formula	space group	method	remark	result
AlN (000-1) contacted by Er3Si5	-	ML-r2SCAN with HSE06 band edges	this method failed a lab check; 4f levels left out	Ec − EF at the interface 1.9 eV
intermetallic WRhPt4	Cmmm	ML-r2SCAN	-	bare plasma frequency ωpl 5.0 eV
intermetallic CuRuAl2	Fm-3m	ML-PBEsol	-	ΔHf -0.5 eV/atom
interface of Hg0.125Cd0.875S0.9375Se0.0625 with In0.3125Ga0.6875As on InP(001)	-	ML-HSE06 + spin-orbit coupling	this method failed a lab check	hole barrier from Hg0.125Cd0.875S0.9375Se0.0625 into In0.3125Ga0.6875As -1.2 eV